Bi (0001) in contact with Hf-terminated SrHfO3 (010) was studied in ML-r²SCAN+rVV10 (remark: this method failed a lab check), where its reversible work per unit area to separate the interface into two free surfaces equals 0.45 J/m².
Within ML-r²SCAN+rVV10, fcc Ga (110) covered by orthorhombic Ti9Se2 (100) (remark: this method failed a lab check) is found to have a work per unit area to separate the interface into two free surfaces of 2.80 J/m².